Approximate values from a learned model for real and hypothetical materials.

## HfGe2 on SiGe(110)
ML-r2SCAN with HSE06 band edges results
remark: this method failed a lab check
ΦBn: 0.68 eV

## a-Nb2O5–La2O3–TiO2–SiO2 (55.9 mol% Nb2O5, 13.6 mol% La2O3, 16.9 mol% TiO2, 13.6 mol% SiO2)
ML-r2SCAN+rVV10 results
remark: a learned potential made the glass
mass density: 4.57 g/cc

## SrAgScSe3 (space group Pnma), (001) surface
ML-r2SCAN results
specific surface energy: 0.56 J/m2

## amorphous As7Si17Te76
ML-r2SCAN+rVV10 results
remark: a learned potential made the glass
per-atom formation energy: 0.07 eV/atom

## Ga4Pt2Y3 (100) (space group C2/m, monoclinic)
ML-PBEsol results
workfunction: 3.09 eV

## ScYO3 (space group Ibca, orthorhombic), Br atom occupying an O lattice site
ML-r2SCAN with HSE06 band edges results
remark: further charges may be stable
transition level ε(0/−1) measured from the VBM: 5.05 eV

## LaCeTe3 (space group P312, trigonal)
ML-r2SCAN+rVV10 results
CBM effective mass: 6.3 m_e

## cubic Sc3InN(100) on top of orthorhombic Nb3B4(001)
ML-r2SCAN+rVV10 results
remark: this method failed a lab check
work of separation W_sep: 3.53 J/m2

## Sr2Ru4SiAs2 (space group I-4m2), (001) surface
ML-RPBE results
ΔE_H (RPBE): -0.19 eV

## K2Li2US4 (space group C2/m), temperature: 300
ML-r2SCAN results
κL (avg., isotopically pure, 300 K, r2SCAN-BTE): 2.37 W/m·K

## SnTeIr (space group P2/m)
ML-r2SCAN results
κL (avg., isotopically pure, 300 K, r2SCAN-BTE): 12.6 W/m·K

## Mn3VC4 (201) (space group Cmmm, orthorhombic)
ML-r2SCAN results
workfunction: 4.40 eV

## GaCoS3 (space group C2/m), (11-2) surface, from the bulk band edges
ML-r2SCAN+rVV10 results
valence band maximum below the vacuum level: 5.88 eV

## monolayer MoTe2 contacted by Zr(0001)
ML-r2SCAN+rVV10 with HSE06 band edges results
remark: this method failed a lab check
ΦBn: 0.58 eV

## In2CaSe4 (space group Cccm, orthorhombic)
ML-r2SCAN+rVV10 results
modulus of rigidity: 18.6 GPa

## InZn2AgSe4 (101) (space group I-42m, tetragonal)
ML-r2SCAN+rVV10 results
specific surface energy: 0.54 J/m2

## WTiInN2 (100) (space group Amm2, orthorhombic)
ML-BEEF-vdW, on RPBE's structures results
E_ads of CO (BEEF-vdW): -0.36 eV

## amorphous Si91Sc9 oxynitride with 9% N
ML-r2SCAN results
remark: a learned potential made the glass
ΔE_form: -2.76 eV/atom

## Na(110) on Sb2O3(100) (valentinite structure)
ML-r2SCAN+rVV10 results
remark: this method failed a lab check
work of separation W_sep: 0.21 J/m2

## MgP2O6 (10-2) (space group P21/c, monoclinic), from the bulk band edges
ML-HSE06 results
valence band maximum below the vacuum level: 10.68 eV

## BiV2Se2 (space group P21/m, monoclinic)
ML-r2SCAN+rVV10 results
formation energy from the elements: -0.65 eV/atom

## AgBaO2 (space group Pnma, orthorhombic)
ML-PBE0 results
electronic dielectric constant: 6.36

## hexagonal MoTe2(0001)/rhombohedral Al2O3(01-12) heterojunction, lattice match 2
ML-r2SCAN+rVV10 with HSE06 band edges results
valence-band offset (MoTe2 minus Al2O3): 2.95 eV

## Nb2MnO6 (110) (space group P42/mnm, tetragonal)
ML-r2SCAN+U results
valence band maximum below the vacuum level: 6.16 eV